Neural-network predictions for real and hypothetical materials (not calculations)

With ML-r2SCAN, we obtain for a neutral S vacancy in Bi3PdGe2S11 in Pnnn (S-rich) a formation energy of 0.07 eV. With an ML model of a calculation of effective masses (r²SCAN on HSE06's structure, without spin-orbit coupling), we obtain for Mg₆Sn₂PoTe₃I₈ in R3̄m, No. 166 an avg. m_h* of 0.46 m_0. With ML-r2SCAN, we obtain for Ca₂GaRh₄B₄ in P4/mmm, No. 123 a bulk elastic modulus of 141 GPa. With an ML model of a dielectric-dependent hybrid + spin-orbit coupling, we obtain for SrSnO₃/K₀.₅Ag₀.₅SbO₃ grown on Ba₀.₅Pb₀.₅SnO₃(001) (remark: this method failed a lab check) a barrier height for holes going from the first layer to the second layer of -0.98 eV. With ML-r2SCAN, we obtain for Cr in Ag at 400 K a Gibbs free energy of grain boundary segregation of -0.04 eV. Calculations on PrTm₃S₆ in P2₁2₁2, No. 18 with ML-r²SCAN and r²SCAN+rVV10 yield a static dielectric constant ε_0 of 16.3. Calculations on a-Si₀.₆Al₀.₄N₁.₂ deposited on Ga₂AsSb with ML-r²SCAN with hybrid band edges (remark: a learned potential made the glass; this method failed a lab check) yield a barrier height for electrons going from the semiconductor to the insulator of 2.20 eV. Calculations on Ca₀.₅Pb₀.₅HfO₃/SrHfO₃ grown on AgTaO₃(001) with an ML model of a dielectric-dependent hybrid + spin-orbit coupling (remark: this method failed a lab check) yield a barrier height for holes going from the first layer to the second layer of 1.56 eV. With ML-r²SCAN+rVV10, we obtain for MgCu₂GeSe₄ in I4̄2m, No. 121 a formation energy of -0.56 eV/atom. Calculations on Y₇Cs₁₆IrO₃₂ in C2, No. 5 with ML-r²SCAN+U yield a bulk elastic modulus of 44.5 GPa. With ML-r2SCAN, we obtain for Hf3Ge2 on β-Ga2O3(010) an interface energy of -1.07 J m-2. Calculations on amorphous Ta55Al30Si9Sr6 oxide with ML-HSE06 (remark: a learned potential made the glass) yield a predicted electronic gap counting tail states of 4.86 eV. With ML-HSE06, we obtain for the (01-12) surface of Tl2Si2O5 in R32 (from the bulk band edges) an ionization potential of 6.36 eV. With ML-HSE06, we obtain for ordered La₃AsTe₁.₅S₀.₅ in C2/m, No. 12 a predicted bandgap of 0.00 eV. Calculations on Ca₃CdGe₂Te₅S in Pm, No. 6 (calculated at 300 K) with ML-r²SCAN+rVV10 yield a lattice contribution to thermal conductivity in the isotopically pure limit of 1.05 W/mK. With ML-r²SCAN+rVV10, we obtain for Tl(0001) on rutile-type ZnF₂(100) (remark: this method failed a lab check) an ideal work of separation of 0.33 J m-2. With ML-DD-r²SCANH with spin-orbit coupling, we obtain for SrScBiSiO₆ in P2₁/c, No. 14 a predicted bandgap of 5.44 eV. Calculations on Ca₅RhAu₉ in P1, No. 1 with ML-r2SCAN yield an electron-phonon resistivity at 300 K of 22.8 micro-ohm cm. With ML-r2SCAN, we obtain for AlMn on an a-Al₂O₃ substrate (remark: a learned potential made the glass) a work per unit area to separate the interface without relaxation of 1.48 J m-2. Calculations on BaZr₄Ni₄Au₂Pb₄Sn in I4̄, No. 82 with ML-r²SCAN+rVV10 yield a predicted bandgap of 0.30 eV. Calculations on Pd on O's site in Ca3VO3 in Cmcm with ML-r²SCAN with HSE06 band edges (remark: further charges may be stable) yield a trap level E_t − E_v (0/-) of 0.86 eV. With ML-r2SCAN, we obtain for IrCr on an a-ZrO₂ substrate (remark: a learned potential made the glass; this method failed a lab check) an effective work function of the metal on the dielectric of 4.44 eV. With ML-HSE06, we obtain for Sr₅La₃Mn₇O₂₂ in Pmm2, No. 25 a predicted bandgap of 0.00 eV. With ML-r²SCAN+rVV10, we obtain for Ca2ZrGeN4 in R-3m a modulus of rigidity of 120 GPa. Calculations on PtSn(101̄0) on TbZn(110) with ML-r²SCAN+rVV10 (remark: this method failed a lab check) yield an ideal work of separation of 2.42 J m-2. Calculations on YGa3(BO3)4 in R32 with ML-r²SCANh yield an ε_∞ of 3.22. With ML-r2SCAN, we obtain for Zn and Ta on each other's sites in Ta2ZnPd in P4/mmm (charge: 0) a site-exchange energy for two neighboring atoms of 0.74 eV. With ML-r2SCAN, we obtain for thallium dihydrogen arsenate in I4̄2d, No. 122 an ε_∞ of 3.11. Calculations on Y₄SbP₂ in Cmcm, No. 63 with ML-r²SCAN+rVV10 yield a Drude plasma energy ħΩ_p of 2.09 eV. With ML-r²SCAN+rVV10 with HSE06 band edges, we obtain for F-43m GaP(100) on P42/mnm MgF2(100) a barrier height for holes going from the film to the substrate of 6.39 eV. Calculations on the Sc₃InN(100)/Ca₄Bi₂O(001) interface with ML-r²SCAN+rVV10 with HSE06 band edges (remark: this method failed a lab check) yield an n-type barrier height of 0.18 eV. With ML-DD-RSH-CAM, we obtain for a vacancy on the S sublattice in ordered W₀.₈₇₅Mo₀.₁₂₅S₂ in P6̄m2, No. 187 (remark: further charges may be stable) a trap level E_t − E_v (0/-) of 1.00 eV.